{"formula": "ZnSe/InGaP (In fraction 0.6875) interface, pseudomorphic on GaAs(001)", "xc": "ML-HSE06 + spin-orbit coupling", "remark": "this method failed a lab check", "valence band discontinuity ΔEv (positive if higher in ZnSe) [eV]": -0.5}
{"formula": "InGaSb (In fraction 0.0625)/In0.8125Ga0.1875As0.8125Sb0.1875 interface, pseudomorphic on InP(001)", "xc": "ML-HSE06 + spin-orbit coupling", "remark": "this method failed a lab check", "valence band discontinuity ΔEv (positive if higher in In0.0625Ga0.9375Sb) [eV]": 0.5}
{"formula": "InGaAs (In fraction 0.3125)/CdSe interface, pseudomorphic on Al0.9375Ga0.0625As(110)", "xc": "ML-HSE06 + spin-orbit coupling", "remark": "this method failed a lab check", "valence band discontinuity ΔEv (positive if higher in In0.3125Ga0.6875As) [eV]": 0.7}
{"formula": "AlGaAs (Al fraction 0.375)/ZnMgS (Zn fraction 0.25) interface, pseudomorphic on Si0.25Ge0.75(001)", "xc": "ML-HSE06 + spin-orbit coupling", "remark": "this method failed a lab check", "valence band discontinuity ΔEv (positive if higher in Al0.375Ga0.625As) [eV]": 2.2}